Properties predicted by machine learning for materials that may not exist.

Calculations on tetragonal K2MgI2Br2 (I4/mmm) with ML-r2SCAN yield a predicted Eg^dir of 4.1 eV. With ML-r2SCAN+U+rVV10, we obtain for monoclinic FrZr2Br7 (P21/m) a predicted Eg^dir of 0.8 eV. With ML-r2SCAN, we obtain for CoGe2ZrN5 (P21/c) a predicted Eg^dir of 1.0 eV. Calculations on monoclinic Ca5SnW4O18 (C2) with ML-HSE06 yield a predicted Eg^dir of 3.4 eV. Calculations on triclinic ScTeSe4 (P-1) with ML-HSE06+D3 yield a predicted Eg^dir of 1.3 eV. Calculations on Ac4Cu2O7 (C2/m) with ML-r2SCAN+U+rVV10 yield a predicted Eg^dir of 2.5 eV. With ML-r2SCAN+rVV10, we obtain for monoclinic Ga16H26Cu2N4O12 (P21) a predicted Eg^dir of 2.2 eV. Calculations on tetragonal KNaGeTe5 (I4/mcm) with ML-HSE06 yield a predicted Eg^dir of 0.9 eV. Calculations on rhombohedral TlSeO4 (R-3) with ML-r2SCAN yield a predicted Eg^dir of 2.8 eV. With ML-r2SCAN+U, we obtain for orthorhombic Hg2MnPtO6 (Pnna) a predicted Eg^dir of 0.8 eV. With ML-r2SCAN+rVV10, we obtain for rhombohedral SnPb3S5 (R-3c) a predicted Eg^dir of 0.8 eV. With ML-r2SCAN+rVV10, we obtain for orthorhombic Cs2KLuP2 (Ibam) a predicted Eg^dir of 1.7 eV.